Estimates, from a fitted model

For each compound: ML-estimated linear thermal expansion coefficient [10⁻⁶/K]; ML-estimated enthalpy of formation from the elements [eV/atom]; ML-estimated highest Γ-point phonon frequency [cm⁻¹]
NaIn5Te8, 13.7 -0.49 210
GdInFe17 [P63/mmc], 10.6 -0.02 350
Hf6Si2B, 8.2 -0.71 490
Er0.6Ce0.4AgSn, 14.6 -0.59 180
Pr2Cr6Co3O15, 9.1 -2.43 700
Sr3N2 [Ia-3], 15.7 -0.69 430
orthorhombic SeF4 [P212121], 35.2 -1.70 750
monoclinic SbOBr [P21/c], 23.3 -1.13 560
Ti1.108Fe1.222Sb0.44As0.56, 11.6 -0.58 340
HfN0.4675O0.4675, 8.1 -2.30 530
RbLu(MoS4)2, 20.5 -1.00 510
PSiO4, 14.4 -2.72 1200
Co2SbHO5, 10.7 -1.43 1800
Cd3SbN, 14.8 0.09 350
Sr(HO)2, 14.1 -2.01 3900
La4In2O9, 9.2 -3.14 610
cubic Al2S [Fd-3m], 11.9 -0.63 390
SbGa3, 14.8 -0.07 200
CsLiLaI3Cl2, 33.1 -2.00 280
BaCaNb2O7, 10.9 -3.18 900
cubic ZnAgSb [F-43m], 19.6 -0.07 140
monoclinic Fe19O12 [C2], 14.9 -1.03 500
TbPd2I, 17.2 -0.99 180
LiDy(MoO4)2, 10.5 -2.53 930
F4Re, 19.7 -2.12 720
MgLaO3, 11.4 -3.31 660
Ba3BiO, 17.4 -1.73 210
Sr2C3 [C2/m], 14.7 -0.18 1800
Na0.98Fe0.15Co0.85O2, 11.4 -1.61 590
SiPbWS6, 13.3 -0.60 650
ScI3, 24.7 -1.40 250
Mn9Sb8Br10N16, 13.3 -0.30 760